| formula | theory | remark | result |
|---|---|---|---|
| melt-quenched amorphous Zr-Al-Si-O (cation ratio Zr:Al:Si = 87:8:5) | ML-r²SCAN with HSE06's shift | a learned potential made the glass; this method failed a lab check | predicted band gap energy by the Tauc method 5.16 eV |
| amorphous S66Al34 oxynitride with 35% N | ML-r²SCAN | a learned potential made the glass | ε(0) 7.02 |